Estimated by a model fitted to DFT

When R-3m PdCoO2(01-15) on P4/mmm CuAu(001) is calculated with ML-predicted r2SCAN+rVV10, the work of interfacial separation is 3 J m⁻². We ran ML-predicted r2SCAN+rVV10 on C15 LuIr<sub>2</sub>(100) on a tetragonal FePt(100) substrate and found that its work of interfacial separation is 4.2 J m⁻². We ran ML-predicted r2SCAN+rVV10 on Pmmn Ag3Sn(100) on I4/mmm Pt2Si(112) and found that its work of interfacial separation is 2.3 J m⁻². When hexagonal Hf(10-10) on a scheelite-type ZrGeO<sub>4</sub>(001) substrate is calculated with ML-predicted r2SCAN+rVV10 (remark: this method failed a lab check: work of separation), the work of interfacial separation is 3.5 J m⁻². When hexagonal YB<sub>2</sub>(10-11) on a cubic MgAg(100) substrate is calculated with ML-predicted r2SCAN+rVV10, the work of interfacial separation is 2.1 J m⁻². We ran ML-predicted r2SCAN+rVV10 on tetragonal Ga<sub>2</sub>AsP(001) [zincblende (100)] on a tetragonal AlInP<sub>2</sub>(001) [zincblende (100)] substrate and found that its work of interfacial separation is 2.8 J m⁻². We ran ML-predicted r2SCAN+rVV10 on cubic Fe(110) on an orthorhombic InS(010) substrate (remark: this method failed a lab check: work of separation) and found that its work of interfacial separation is 2.9 J m⁻². When tetragonal Tb<sub>2</sub>O<sub>2</sub>Te(101) on a trigonal BaZnO<sub>2</sub>(10-10) substrate is calculated with ML-predicted r2SCAN+rVV10, the work of interfacial separation is 1.7 J m⁻². When cubic ZrMo<sub>2</sub>(111) on a rock-salt NdTe(100) substrate is calculated with ML-predicted r2SCAN+rVV10, the work of interfacial separation is 2.4 J m⁻². When orthorhombic SrSn(010) on a trigonal SrGeTeO<sub>6</sub>(0001) substrate is calculated with ML-predicted r2SCAN+rVV10 (remark: this method failed a lab check: work of separation), the work of interfacial separation is 1.2 J m⁻². When Pnma CuSbS2(001) on Fm-3m SrO(100) is calculated with ML-predicted r2SCAN+rVV10, the work of interfacial separation is 0.7 J m⁻². When monoclinic Pt<sub>5</sub>Se<sub>4</sub>(001) on a B2 ErMg(110) substrate is calculated with ML-predicted r2SCAN+rVV10, the work of interfacial separation is 3.1 J m⁻².